Surrogate-model predictions

crystal & functional & remark & work of separation [J/m²] \\
\hline
hexagonal Ti2AlC(0001)/tetragonal MnO2(101) interface & estimated r²SCAN+rVV10 & this method failed a lab check: work of separation & 6.13 \\
tetragonal SrNb4O6(001)/cubic Ag2O(100) interface & estimated r²SCAN+rVV10 & this method failed a lab check: work of separation & 2.05 \\
cubic YMg(100)/monoclinic LaTaO4(100) interface & estimated r²SCAN+rVV10 & this method failed a lab check: work of separation & 1.82 \\
fluorite-type PtIn2(110)/orthorhombic Ir2Si(001) interface & estimated r²SCAN+rVV10 & - & 2.62 \\
rhombohedral PtTe(0001)/rhombohedral NiCl2(0001) interface & estimated r²SCAN+rVV10 & this method failed a lab check: work of separation & 0.26 \\
Pm-3n V3Si(100) on P63/mmc Pt2Si3(0001) & estimated r²SCAN+rVV10 & - & 3.79 \\
orthorhombic Pt3Ge2(001)/cubic Cs2SnCl6(111) interface & estimated r²SCAN+rVV10 & this method failed a lab check: work of separation & 0.3 \\
cubic ZrRu(100)/emplectite BiCuS2(001) interface & estimated r²SCAN+rVV10 & this method failed a lab check: work of separation & 3.43 \\
Fm-3m YSb(100) on P42/mnm RuO2(110) & estimated r²SCAN+rVV10 & - & 2.34 \\
monoclinic HgCdO2(100)/orthorhombic FeSe2(010) interface & estimated r²SCAN+rVV10 & - & 0.76 \\
F-43m AgI(111)A on Fm-3m Na2S(111) & estimated r²SCAN+rVV10 & - & 0.61 \\
NaCl-type TbN(100)/orthorhombic Sr2SnS4(100) interface & estimated r²SCAN+rVV10 & - & 0.68 \\
cubic TbHg(100)/tetragonal Sn(110) interface & estimated r²SCAN+rVV10 & - & 2.41 \\
La(001) on top of TaN(11−20) (ε-TaN structure) & estimated r²SCAN+rVV10 & this method has passed no lab check, and failed one on pairs that react & 2.6 \\
B1 LaBi(100)/trirutile ZnSb2O6(100) interface & estimated r²SCAN+rVV10 & this method failed a lab check: work of separation & 1.98 \\
cubic AuZn(100)/hexagonal SrCuAs(0001) interface & estimated r²SCAN+rVV10 & this method failed a lab check: work of separation & 1.17 \\
hexagonal YCu5(10-10)/tetragonal Th2N2Te(102) interface & estimated r²SCAN+rVV10 & this method failed a lab check: work of separation & 1.37 \\
CuAu-I-type MnPt(110)/cubic PbTiO3(110) interface & estimated r²SCAN+rVV10 & this method failed a lab check: work of separation & 1.71 \\
C2/m CuAl(001) on I4/mmm TiAl3(001) & estimated r²SCAN+rVV10 & - & 3.12 \\
orthorhombic LaRh(001)/hexagonal WS2(0001) interface & estimated r²SCAN+rVV10 & this method failed a lab check: work of separation & 1.13 \\
cubic SrMg(100)/face-centered cubic Pt(100) interface & estimated r²SCAN+rVV10 & - & 4.37 \\
pyrite-type PdSb2(111)/hexagonal Ta3AlC2(0001) interface & estimated r²SCAN+rVV10 & - & 3.16 \\
hexagonal Cr2AlC(10-10)/cubic LiCl(100) interface & estimated r²SCAN+rVV10 & this method failed a lab check: work of separation & 0.24 \\
cubic CdF2(110)/rhombohedral Bi2Te2S(0001) interface & estimated r²SCAN+rVV10 & - & 0.37 \\
Fm-3m Li2S(110) on R-3m BaSiF6(11-20) & estimated r²SCAN+rVV10 & - & 0.38 \\
MgCu2-type ZrW2(110)/monoclinic Pt5Se4(001) interface & estimated r²SCAN+rVV10 & - & 3.19 \\
P-4m2 InGaP2(100) [zincblende (110)] on P21/c Ca3WO6(10-1) & estimated r²SCAN+rVV10 & - & 1.26 \\
tetragonal La2O2Te(103)/rhombohedral Ga2O3(0001) interface & estimated r²SCAN+rVV10 & - & 1.34 \\
cubic LuS(100)/cubic Cu3VS4(100) interface & estimated r²SCAN+rVV10 & this method failed a lab check: work of separation & 1.42 \\
CuZn(110) on top of ZrO2(−111) (baddeleyite structure) & estimated r²SCAN+rVV10 & this method failed a lab check: a work of adhesion's change between two substrates & 0.84 \\
hexagonal Nb3Te4(10-10)/monoclinic LuNbO4(010) interface & estimated r²SCAN+rVV10 & this method failed a lab check: work of separation & 0.84 \\
orthorhombic Cu3Ge(100)/orthorhombic Zr3AlN(021) interface & estimated r²SCAN+rVV10 & - & 3.42 \\